Machine-learning estimates for real and hypothetical materials (not first-principles results).

With ML-DD-RSH-CAM, we obtain for Nd at the N position (Nd(N)) in Ge3 N6 W1 [No. 181] (remark: further charges may be stable; 4f levels left out) an ε(−1/0) − Ev of 2.69 eV.

With ML-r²SCAN+rVV10, we obtain for Ba3BeSe4 [Pmn21] a mh of 0.97 mₑ.

With ML-HSE, we obtain for N4 Ti5 [No. 87] an estimated electronic band gap of 0.00 eV.

Calculations on a pair of Mn_Ta and Ta_Mn antisite defects in Mn2 Pt1 Ta1 [No. 123] (charge: 0) with ML-r²SCAN yield a close anti-site pair energy of 0.40 eV.

With an ML model of the study of adsorption in HSE06+D4 (starting from r²SCAN's structures), we obtain for a (11-20)-oriented As1 Ni1 O4 Rb1 surface [No. 148] a HSE06-D4 adsorption energy of OH of 0.75 eV.

Calculations on a (110)-oriented As2 C1 Nb4 surface [No. 55] with ML-r²SCAN yield a specific surface energy of 1.69 J m-2.

With ML-r²SCAN+rVV10, we obtain for Br3 Sb1 Y1 [No. 147] a rigidity modulus of 7.0 GPa.

With an ML model of the study of adsorption in HSE06 (starting from r²SCAN's structures), we obtain for the (110) surface of ScNi2 [Fm-3m] a HSE06-calculated sulfur adsorption energy ΔE_S of -3.13 eV.

With an ML model of a dielectric-dependent hybrid with spin–orbit coupling, we obtain for a SrxCa1−xSnO3 (x = 0.5)/BaZrxSn1−xO3 (x = 0.75) heterostructure on a (001) PbHf0.5Sn0.5O3 substrate (remark: this method failed a lab check) a valence band offset (Sr0.5Ca0.5SnO3 relative to BaZr0.75Sn0.25O3) of -0.18 eV.

With ML-HSE, we obtain for a (010)-oriented La1 Pu1 S3 surface [No. 62] (from the bulk band edges) an E_vac − E_VBM of 5.08 eV.

Calculations on Co1 Nb4 S10 Zn2 Zr5 [No. 166] with ML-r²SCAN yield a bulk modulus B0 of 121 GPa.

Calculations on Cs1 Ga1 O8 S2 [No. 147] with ML-HSE yield an estimated electronic band gap of 7.07 eV.

Calculations on Ag2 Co1 P1 Se4 [No. 82] with ML-HSE06 with spin-orbit coupling yield an estimated electronic band gap of 1.58 eV.

With ML-r²SCAN+D3, we obtain for Ge–As–Sb–Se glass (28 at.% Ge, 6 at.% As, 11 at.% Sb and 55 at.% Se) (remark: a learned potential made the glass) an estimated energy gap excluding band tails of 1.54 eV.

Calculations on Ca1 Cr2 Li2 O8 [No. 166] with ML-r²SCAN yield a rigidity modulus of 29.1 GPa.

Calculations on Sc on Ga's site in BiGa7Te12 [C2/m] with an ML model of the study of a defect (r²SCAN+rVV10, against HSE06's band edges) (remark: further charges may be stable) yield an E_f(defect) at EF = (EV + EC)/2 for the most favorable chemical potentials of 0.77 eV.

Calculations on N at the Se position (N(Se)) in Ag1 Ba1 Sc1 Se3 [No. 11] with ML-DD-RSH-CAM (remark: further charges may be stable) yield an ε(−1/0) − Ev of 0.06 eV.

Calculations on Pm-3m YB6(110) on P4/nmm LaCuOSe(102) with ML-r²SCAN+rVV10 with HSE06 band edges (remark: this method failed a lab check) yield a barrier height ΦBn of 1.56 eV.

With ML-r²SCAN, we obtain for Ge2 Ti1 Zn2 [No. 63] a rigidity modulus of 60 GPa.

Calculations on antisite Ag on the Ru sublattice (Ag(Ru)) in Ag1 O5 P1 Ru1 [No. 62] with ML-HSE (remark: further charges may be stable) yield an ε(0/+1) − Ev of 0.03 eV.

Calculations on Y0.42Ti0.21Al0.19Ta0.18Ox glass with ML-r²SCAN+rVV10 (remark: a learned potential made the glass) yield a Young's modulus of 119 GPa.

With ML-r²SCAN+rVV10, we obtain for amorphous Sn64Sb23Ga9Zn4 oxide (remark: a learned potential made the glass) a Young's modulus of 120 GPa.

With ML-r²SCAN with HSE06 band edges, we obtain for ScCo on InAs(001) (remark: this method failed a lab check) a barrier height ΦBn of -0.62 eV.

Calculations on CuSe2Cl in bilayer form with ML-r²SCAN+rVV10 (remark: this method failed a lab check) yield a reversible work of separation per unit interface area of 0.284 J m-2.

With ML-r²SCAN, we obtain for Co1 O8 Sc1 W2 [No. 2] (remark: without LO-TO splitting) a top zone-centre optical mode of 871 cm^-1.

Calculations on a (10-11)-oriented ordered Ba0.5Sr3.5MgSbSeS3 surface [No. 164] with ML-r²SCAN+rVV10 yield an E_vac − E_VBM of 3.30 eV.

Calculations on a (112)-oriented Al6 Ba3 Ca9 Cu2 Pd13 surface [No. 119] with ML-RPBE yield a DFT (RPBE) adsorption energy for H* of -0.45 eV.

With ML-r²SCAN0, we obtain for As2 Cs2 H2 O7 [No. 15] an electronic dielectric constant of 2.35.

Calculations on I41/amd Sn(101) on P63/mmc Zr3Al3C5(0001), fit 2 with ML-r²SCAN+rVV10 (remark: this method failed a lab check) yield a work of separation (WoS) of 2.02 J m-2.

Calculations on Cl2 Hg1 Mn2 O2 [No. 12] with ML-r²SCAN+rVV10 yield a me* of 0.54 mₑ.

With ML-HSE06+D3, we obtain for Ca3 Cu1 Ir1 S14 Zn9 [No. 121] a heat of formation of -1.05 eV per atom.

Calculations on orthorhombic As2O5(100) grown on rhombohedral RbTmO2(10-11), fit 2 with ML-r²SCAN+rVV10 with HSE06 band edges (remark: 4f levels left out) yield a valence band offset (As2O5 relative to RbTmO2) of -1.87 eV.